# Approximate values from a learned model for real and hypothetical materials

With ML-r2SCAN+U, we obtain for KNb(BO3)2 (R-3) a mean linear thermal expansion at 300 K of 10 ppm/K.

With ML-r2SCAN+rVV10 with HSE06 band edges, we obtain for trigonal AlPO<sub>4</sub>(10-10) on an orthorhombic SrBi<sub>2</sub>Ta<sub>2</sub>O<sub>9</sub>(100) substrate a valence offset (film less substrate) of -2.3 eV.